Estimates, from a fitted model

# ML-estimated band gap energy [eV]
Rb₁.₉Cs₀.₁Sn₂Hg₃S₈: 2.48
Cs₉Cd₄Co₃Cl₂₃: 3.48
Al₃Se₂NO₁₁: 4.69
EuTa₂BiO₈: 3.59
Sr₂H₃N₅O₁₁: 3.66
MoS0.5Se1.5: 1.65
K₃FeC₆O₆: 3.18
YZnAgO₃: 3.03
CaIr₀.₂₄Pt₀.₇₆O₃: 0.89
Ca₃InP₃: 1.54
BaY2Hf4N8: 2.06
Sm₂Mg₀.₇MnNi₀.₃O₆: 2.01
Rb₂TiLi₂S₄: 3.01
EuCdSiSe₄: 2.42
Zr₂H₁₂C₂₂: 2.53
FeAsS3: 1.13
YSClO₄: 6.61
Ga₂Te₄Ni: 0.56
NaLi₂₀W₃N₁₃: 3.09
Al₁.₀₂In₁.₉₆Ga₁.₀₂P₃.₂As₀.₈: 2.06
CsBaVS₄: 2.08
AlAsS₄: 2.74
Ba₃PS₄Cl [P6₃mc, #186]: 3.26
Y₄Ag₃AsS₁₀: 2.06